README: all listed values are machine-learned estimates of what the stated method would give and should not be cited as calculations or measurements. Some random noise has been added.

For the first-neighbour pair formed by one Ti atom in an interstitial position and interstitial N in C (Fd-3m), the neutral complex binding energy at the ML-HSE06 level of theory is about 5.8 eV.
At the ML-HSE06 level, the pair binding energy for a single Pt interstitial with the C-on-S substitution as its nearest neighbour in MoS2 (P63/mmc) (remark: all defects neutral) is 2.20 eV.
We report the ML-HSE06 pairwise binding energy for substitutional H on the Se site with a single Fe adatom as its nearest neighbour in monolayer WSe2 (remark: all defects neutral) as 2.0 eV.
Method: ML-HSE06; property: pairing energy (isolated neutral defects minus neutral pair, positive if bound); structure: a pair of adjacent defects in zinc-blende ZnSe comprising Hf at an interstitial site and W at a site normally held by Zn; value: about 2.3 eV.
If you need the binding energy (drop in energy from two distant neutral defects to one neutral pair) for Bi on the O sublattice paired with Al at an interstitial site at nearest-neighbour distance in hafnon, HfSiO4, ML-HSE06 gives 3.5 eV.
With ML-HSE06, the pair binding energy (neutral charge states, negative if unbound) for GaAs containing a single Mo interstitial and Re at a site normally held by Ga as nearest neighbours is 1.51 eV.
As for a single Cr atom replacing Ge and H on the O sublattice side by side in quartz-type GeO2, the binding energy (neutral pair relative to its separate neutral parts, positive if bound) with ML-HSE06 comes out at 0.70 eV.
With exchange and correlation described by ML-HSE06, the neutral-pair binding energy for one C atom in an interstitial position and Hf at a site normally held by Ga side by side in wurtzite GaN is 2.0 eV.
As for substitutional Fe on the W site in the first coordination shell of one C atom in place of a host S atom in bulk 2H-WS2 (remark: all defects neutral), the binding energy with ML-HSE06 comes out at 1.2 eV.
Note that the ML-HSE06 defect-defect binding energy for Li at an interstitial site and Pt at an interstitial site on neighbouring sites in AlN (P63mc) (remark: all defects neutral) is 2.1 eV.
Next is P substituting for N as a nearest neighbour of interstitial W in GaN (P63mc), where ML-HSE06 puts the association energy (energy released on pairing, with all species neutral) at 1.3 eV.
Q: What is the ML-HSE06 pair binding strength (energy by which the neutral pair lies below its separate neutral constituents) for the nearest-neighbour configuration of Se on the F sublattice and a single As atom replacing F in fluorite CaF2? A: 2.53 eV.
This section concerns the Cd-on-Si substitution paired with a single Nb interstitial at nearest-neighbour distance in α-quartz SiO2, whose neutral-pair binding energy in ML-HSE06 is 9.9 eV.
